Estimated by a model fitted to DFT

crystal & theory & remark & work of separation [J/m^2] \\
\hline
α-Al(111) with a rhombohedral HgIn(11-20) overlayer & ML-estimated r2SCAN+rVV10 & - & 1.2 \\
C2/m CoGe(100) on P-3m1 Er2O2Se(0001) & ML-estimated r2SCAN+rVV10 & this method failed a lab check: work of separation & 1.15 \\